These calculated values have been blurred a little, so none is exact

| crystal | case | theory | binding energy at E_F = mid-gap [eV] |
|---|---|---|---|
| ferroelectric orthorhombic HfO2 | complex of substitutional Si on the Hf sublattice and Si at a Hf site | approximate HSE06 | 1 |